Machine-learning estimates (not first-principles results).

ML-r²SCAN run on IrH₂ (iridium hydride) (space group #225) finished: phonon-limited resistivity at 300 K = 10.9 μΩ cm
ML-PBEsol run on V₃IrC (vanadium iridium carbide) (space group #63) finished: phonon-limited resistivity at 300 K = 52 μΩ cm
ML-r²SCAN run on Ca₂Y₃Sb₄Rh (space group #166) finished: phonon-limited resistivity at 300 K = 60 μΩ cm
ML-r²SCAN run on HfPtPd (space group P-62m) finished: phonon-limited resistivity at 300 K = 33.1 μΩ cm
ML-r²SCAN run on MgCu₄Sn intermetallic (space group #216) finished: phonon-limited resistivity at 300 K = 10.2 μΩ cm
ML-PBEsol + spin-orbit coupling run on CuSnP₄Pt₃ (space group #156) finished: phonon-limited resistivity at 300 K = 34.4 μΩ cm
ML-r²SCAN run on La4Bi3 (space group I-43d) finished: phonon-limited resistivity at 300 K = 204 μΩ cm
ML-r²SCAN run on Ba₇SrCd₈Cu₇Au (space group #12) finished: phonon-limited resistivity at 300 K = 68 μΩ cm